Task: estimate the ML-r²SCAN result for Sc2ZnNi19Ir3 [P4/mmm].
Answer: permittivity at 633 nm (ε2) 26